# Values estimated by a neural network for possibly hypothetical materials

Within ML-r2SCAN+U+rVV10, ZnO2 (space group P6_3mc) is found to have a vibrational free energy (200 K) of 55.9 meV/atom.
Within ML-r²SCAN, NiAs2O4 (space group P42/mbc) is found to have a highest phonon frequency of 812 cm-1.
Within ML-r2SCAN shifted to the HSE06 gap, Sr5As4P4 (space group C2/m) is found to have an efficiency of an ideal solar cell 0.5 μm thick by direct absorption of 17.7 %.
CrGeSe4 (space group P2/m) was studied in ML-r2SCAN+rVV10, where its zero point energy equals 29.5 meV/atom.